ML-r2SCAN+rVV10 with HSE06 band edges gives the point defect Sb(In) in Ga₃InSb₄ in P4̄3m (in the growth that favours it most) (remark: further charges may be stable) a defect formation energy at mid-gap of 1.3 eV.
ML-DFT (r2SCAN) predicts that Rh₂Al₃Si in Fd3̄m has an average linear thermal expansion coefficient at 300 K of 9 ppm/°C.
ML-r2SCAN+rVV10 predicts that a cubic YZn(110)/tetragonal CdSnAs₂(110) junction (remark: this method failed a lab check) has a work of separation per unit area of 2.0 J/m2.
ML-rev-vdW-DF2 gives Ta4VSb2C4 in R-3m a predicted energy gap of 0.0 eV.